Formula; Space group; System; Theory; Remark; Result
glassy Se56Sb25As19; -; -; ML-r2SCAN+rVV10; a learned potential made the glass; density 4.96 g cm⁻³
junction between Ga0.6875In0.3125P and Zn0.75Mg0.25S0.375Se0.5625Te0.0625, pseudomorphic on GaAs(001); -; -; ML-HSE06 + SOC; this method failed a lab check; E_c(Zn0.75Mg0.25S0.375Se0.5625Te0.0625) - E_c(In0.3125Ga0.6875P) -0.07 eV
Dy3Zr3Zn11Si6Ru6; Amm2; neutral vacant Dy site, Dy-rich; ML-r²SCAN; -; energy of formation 3.90 eV
K2Sn2Ge2O7; P-3m1; -; ML-r²SCAN; -; hole effective mass m_h* 1.66 m0